Values estimated by a neural network for known or invented materials (not simulated directly):

formula; symmetry; system; functional; ionization potential (IP) [eV]
MnCoCa3O6; C2/c, No. 15; (10-1) surface plane, from the bulk band edges; ML-r²SCAN; 3.63
SrBi5BPb2S12; P21; (100) surface, from the bulk band edges; ML-HSE; 5.66
HfSr2Si2O8; R-3m, No. 166; (10-14) surface plane, from the bulk band edges; ML-HSE; 7.62
GaZn2SrF9; C2, No. 5; (001) surface plane, from the bulk band edges; ML-HSE; 9.38
CdMgSrP2; P2_1/c, No. 14; (10-2) surface plane, from the bulk band edges; ML-HSE; 4.02
PdCuF5; P1, No. 1; (100) surface plane, from the bulk band edges; ML-r²SCAN; 7.85
C12H12O2S; P1, No. 1; (101) surface plane, from the bulk band edges; ML-HSE; 6.02
rock salt RaS; -; (210) surface plane, from the bulk band edges; ML-HSE; 4.83